Note: every value here is a machine-learned estimate of the named method's result; none was calculated or measured. Some random noise has been added.

Within the ML-estimated HSE06 approximation, the binding energy (separated minus paired, all defects neutral) for TiO2 (P42/mnm) with one H atom in place of a host O atom sitting right next to Zn on the Ti sublattice takes the value 1.5 eV.
With the ML-estimated HSE06 functional, the binding energy (neutral pair relative to its separate neutral parts, positive if bound) for Ge with substitutional B on the Ge site sitting right next to substitutional Ca on the Ge site works out to 0.9 eV.
For the first-neighbour pair formed by one H atom in an interstitial position and an extra Nb atom between lattice sites in SiGe, ordered as zinc blende (the real alloy is random), the neutral-state binding energy at the ML-estimated HSE06 level of theory is 1.4 eV.
With the ML-estimated r2SCAN+rVV10 functional, the work of separation (relaxed, with the impurity staying on whichever surface gives the lower energy) for the interface between Pb(001) and lithium niobate-type LiNbO3(11-20) containing Cl at an areal density of 7.3 nm^-2 (remark: this method failed a lab check: a work of adhesion's change between two substrates) works out to 0.48 J/m2.
[ML-estimated r2SCAN] The film-substrate work of separation (including relaxation, with the impurity remaining on the surface where it is more stable) for the Pd(111)/PdCoO2(01-12) (delafossite structure) interface after the addition of a sheet density of 1.4e15 N atoms per cm² (remark: not checked against measurements) is 0.1 J/m2.
Method: ML-estimated r2SCAN; property: interfacial dopant segregation energy; structure: the Ru interstitial located at the Ge(111)/Zr boundary (remark: an idealized interface); value: -3.17 eV.
If you need the separation energy per unit area (after relaxation, impurity kept on the side that minimizes the energy) for the Ag(111)-on-Ta-ended TaB2(0001) (aluminium diboride structure) interface carrying 1 ML of Cl (remark: not checked against measurements), ML-estimated r2SCAN gives 0.1 J/m².
In this work, the relaxed work of separation for NiAl(110) on fluorite-type NiSi2(110) with 6.8 atoms of Cl per square nanometre trapped beneath the film (remark: this method has passed no lab check, and failed one on pairs that react) at the ML-estimated r2SCAN+rVV10 level is about 0.5 J/m².
Checked the ML-estimated r2SCAN dopant segregation energy (best interface site relative to the semiconductor interior, negative if the interface is preferred) for a substitutional Sb atom in the interfacial region of V3Ge/SiGe(001) (remark: an idealized interface) and got -1.4 eV.
For substitutional Ni adjacent to Pt at an interstitial site in C (Fd-3m) (remark: all defects neutral), ML-estimated HSE06 gives the defect-defect binding energy as 6.7 eV.
For an interface holding H at 1/4 monolayer coverage between Pt(001) and rutile-type RuO2(110) (remark: not checked against measurements), we find the ML-estimated r2SCAN interfacial work of separation to be about 1.2 J/m2.
This section concerns the Na_i defect at the buried interface of Zr-covered Ge(001) (remark: an idealized interface), whose minimum segregation energy (interface minus semiconductor interior, at the most favourable site) in ML-estimated r2SCAN is -1.87 eV.
The ML-estimated HSE06 data give the pair dissociation energy (energy needed to split the neutral pair into isolated neutral defects) for H substituting for Te and a single Cl interstitial in adjacent positions in the zinc-blende ZnTe lattice as about 3.2 eV.
